Surrogate-model predictions for possibly hypothetical materials

Calculations on the TiTe2/1L Bi2Te3 junction with ML-r2SCAN+rVV10 yield an ideal work of separation (unrelaxed) of 0.25 J/m2. With ML-r2SCAN+rVV10, we obtain for the PdBi2/1L Sb2Te3 junction an ideal work of separation (unrelaxed) of 0.37 J/m2. With ML-r2SCAN+rVV10, we obtain for the RhTe2/1L ZrSe2 junction an ideal work of separation (unrelaxed) of 0.30 J/m2. With ML-r2SCAN+rVV10, we obtain for the RhTe2/1L GeSe junction an ideal work of separation (unrelaxed) of 0.40 J/m2.